Surrogate-model predictions

ML-estimated r²SCAN+rVV10 run on film of La (001) on NiSi₂ (110) (fluorite type) (remark: this method has passed no lab check, and failed one on pairs that react) finished: work of separation = 2.75 J/m²